Machine-learning estimates, not calculations

- monoclinic HfO2 (P21/c), boron–carbon defect pair (BHf–CO): ML-HSE06 hybrid DFT association energy for B(Hf) (q = -1) + C(O) (q = -2) → (B(Hf)-C(O)) (q = -3) (positive = bound) 0.61 eV